{"compound": "Ag", "space_group": "Fm-3m", "system": "dilute Fe solute", "method": "ML-r2SCAN", "heat of solution from its element [eV]": 1.23}
{"compound": "C", "space_group": "P6_3/mmc", "system": "isolated Ru solute atom", "method": "ML-r2SCAN+rVV10", "heat of solution from its element [eV]": 5.32}